At the ML-DFT-HSE06 level, cubic WMgSrBaO6 in No. 216 shows a predicted band gap E_g of 4.35 eV.
According to ML-G0W0 with spin-orbit coupling, tetragonal rubidium hafnium selenide Rb4HfSe4 in No. 137 has a predicted band gap E_g of 4.49 eV.